Please note that all values here are machine-learned estimates of the indicated method's results, not actual calculations or measurements. Some random noise has been added.

The entry for an interstitial Cl atom at the interface that Si(111) forms with BaGe (remark: an idealized interface) records the surrogate r2SCAN segregation energy (minimum dopant energy over interface sites minus its energy within the semiconductor) as -6.0 eV.
Density functional theory with surrogate r2SCAN puts the work of separation (relaxed, with the impurity staying on whichever surface gives the lower energy) for the Ni(111)/Ta-ended TaN(0001) (ε-TaN structure) interface with 2.9e14 atoms/cm² of Cl (remark: not checked against measurements) at 2.98 J/m2.
Surrogate r2SCAN+rVV10 | V(110) in contact with PbF2(111) (fluorite structure) across an interface containing a sheet density of 4.4e14 N atoms per cm² (remark: this method failed a lab check: a work of adhesion's change between two substrates) | work of separation after relaxation | 1.44 J/m²
Modelling the Pb(001)/B-ended aluminium diboride-type NbB2(0001) interface with 7.0 C atoms per square nanometre (remark: not checked against measurements) with surrogate r2SCAN, one finds that the relaxed work of adhesion is 0.3 J/m².
In the case of SiC (P63mc) with the Ta-on-Si substitution sitting right next to an interstitial Cr atom (remark: all defects neutral), the binding energy from surrogate HSE06 is 1.1 eV.
When the Zr_i defect at the interface of Ni5Ga3 on Si(001) (remark: an idealized interface) is treated with surrogate r2SCAN, the interfacial segregation energy is about -2.3 eV.
Applied to an interstitial Zn atom next to a single Cu interstitial in Ge (Fd-3m), surrogate HSE06 gives the neutral-state binding energy as 0.7 eV.
Based on surrogate HSE06, the pair dissociation energy (energy needed to split the neutral pair into isolated neutral defects) for a pair of adjacent defects in Ge (Fd-3m) comprising Be substituting for Ge and a single vacancy is estimated at about 0.4 eV.
For the Te-on-Si substitution at an interface site in the Ni5Ga3 (relaxed from COD 1523251)/Si(111) stack (remark: an idealized interface), surrogate r2SCAN gives the interface segregation energy (lowest-energy interface site minus semiconductor bulk site) as -1.11 eV.
Note that the surrogate HSE06 binding energy (separated minus paired, all defects neutral) for the Ga_Cu substitutional defect and the W-on-Cu substitution in adjacent positions in the Cu2O lattice is 2.0 eV.
The surrogate HSE06 functional places the neutral binding energy (referenced to the two isolated neutral defects, positive if pairing is favoured) for Mn on a host lattice site and a single Cr atom replacing Si side by side in Si at 2.1 eV.
